KNbO3/Rb0.5Na0.5NbO3 on KTa0.5Sb0.5O3(001) by an ML model of a dielectric-dependent hybrid + spin-orbit coupling (remark: this method failed a lab check) => CBO (Rb0.5Na0.5NbO3 − KNbO3) 0.08 eV
LaIn0.25Lu0.75O3/SrZr0.25Hf0.75O3 on a (001) LaSc0.75In0.25O3 substrate by an ML model of a dielectric-dependent hybrid + spin-orbit coupling (remark: this method failed a lab check) => CBO (SrZr0.25Hf0.75O3 − LaIn0.25Lu0.75O3) -0.76 eV
β-Al0.25Ga1.75O3/β-Ga2O3 on a (−201) β-Al0.75In0.5Ga0.75O3 substrate by an ML model of a dielectric-dependent hybrid + spin-orbit coupling (remark: this method failed a lab check) => CBO (β-Ga2O3 − β-Al0.25Ga1.75O3) -0.16 eV
β-In0.5Ga1.5O3/β-Al1.25Ga0.75O3 on a (010) β-Ga2O3 substrate by an ML model of a dielectric-dependent hybrid + spin-orbit coupling (remark: this method failed a lab check) => CBO (β-Al1.25Ga0.75O3 − β-In0.5Ga1.5O3) 1.78 eV
β-AlIn0.25Ga0.75O3/β-Al1.5Ga0.5O3 on β-Ga2O3(001) by an ML model of a dielectric-dependent hybrid + spin-orbit coupling (remark: this method failed a lab check) => CBO (β-Al1.5Ga0.5O3 − β-AlIn0.25Ga0.75O3) 0.72 eV
β-Al0.25In0.25Ga1.5O3/β-Al1.5In0.25Ga0.25O3 on a (010) β-Al0.75In0.5Ga0.75O3 substrate by an ML model of a dielectric-dependent hybrid + spin-orbit coupling (remark: this method failed a lab check) => CBO (β-Al1.5In0.25Ga0.25O3 − β-Al0.25In0.25Ga1.5O3) 0.92 eV
β-Al1.5Ga0.5O3/β-Al0.75In0.25GaO3 on a (010) β-Al1.5In0.25Ga0.25O3 substrate by an ML model of a dielectric-dependent hybrid + spin-orbit coupling (remark: this method failed a lab check) => CBO (β-Al0.75In0.25GaO3 − β-Al1.5Ga0.5O3) -1.04 eV
KTaO3/La0.5Y0.5ScO3 on a (001) LaInO3 substrate by an ML model of a dielectric-dependent hybrid + spin-orbit coupling (remark: this method failed a lab check) => CBO (La0.5Y0.5ScO3 − KTaO3) 2.44 eV